Output of a DFT surrogate for real and hypothetical materials (not first-principles results):

Within ML-r²SCAN, the (110) face of Ca$_{2}$PtO$_{4}$ (P4$_{1}$22, no. 91) is found to have a surface energy γ of 1.27 J/m^2.